Learned estimates of DFT results for materials that may not exist (not simulated directly).

Crystal  Theory  φ_Bn [eV]
TiAl(101) on Li-ended LiAlO2(101) (γ-LiAlO2 structure)  ML-r2SCAN+rVV10 with HSE06 band edges  1.84
Al3Sc(111) on SiO2(0001) (quartz structure)  ML-r2SCAN+rVV10 with HSE06 band edges  2.26
Zn(0001) on LiF(001) (rock salt structure)  ML-r2SCAN+rVV10 with HSE06 band edges  5.94
iridium (111)–TiO2-terminated strontium titanate (001) (cubic perovskite structure) interface  ML-r2SCAN+rVV10 with HSE06 band edges  0.64
cerium (111)–calcium titanate (100) (orthorhombic perovskite structure) interface  ML-r2SCAN+rVV10 with HSE06 band edges  0.00
gold (001)–germanium dioxide (110) (rutile structure) interface  ML-r2SCAN+rVV10 with HSE06 band edges  0.50
Ni(111) on Li2O(111) (antifluorite structure)  ML-r2SCAN+rVV10 with HSE06 band edges  5.03
cadmium (0001)–hafnium oxide (100) (polar orthorhombic hafnia structure) interface  ML-r2SCAN+rVV10 with HSE06 band edges  1.40
antimony (0001)–carbon (111) (diamond structure) interface  ML-r2SCAN+rVV10 with HSE06 band edges  3.89
hafnium (0001)–ceria (110) (fluorite structure) interface  ML-r2SCAN+rVV10 with HSE06 band edges  0.54
gallium (010)–scandium phosphate (100) (zircon structure) interface  ML-r2SCAN+rVV10 with HSE06 band edges  2.05
palladium (111)–K-terminated potassium magnesium fluoride (001) (cubic perovskite structure) interface  ML-r2SCAN+rVV10 with HSE06 band edges  5.92
Au(111) on ZnGa2O4(001) (spinel structure)  ML-r2SCAN+rVV10 with HSE06 band edges  1.74
vanadium (110)–yttrium phosphate (100) (zircon structure) interface  ML-r2SCAN+rVV10 with HSE06 band edges  3.11
antimony (0001)–lanthanum gallate (010) (orthorhombic perovskite structure) interface  ML-r2SCAN+rVV10 with HSE06 band edges  2.36
titanium nitride (001)–strontium fluoride (111) (fluorite structure) interface  ML-r2SCAN+rVV10 with HSE06 band edges  1.77